Calculated results with some random noise added

approximate r2SCAN run on bulk 2H-tungsten disulfide (P6₃/mmc, no. 194), migration of the La interstitial, q=+3 (remark: r2SCAN's barrier changed by -0.44 eV from the smaller supercell to the larger, so it may not be converged in the cell's size) finished: migration barrier (within the (0 0 1) plane) = 1.94 eV